Machine-learning estimates, not calculations

Pd(111) (Fm$\bar{3}$m)/TiGe$_2$(010) (Fddd) stack / ML-estimated r2SCAN+rVV10 / work of separation per unit area: 3.6 J/m2
CuGaS$_2$(110) (I$\bar{4}$2d)/HfSe$_3$(001) (P2$_1$/m) stack / ML-estimated r2SCAN+rVV10 / work of separation per unit area: 0.4 J/m2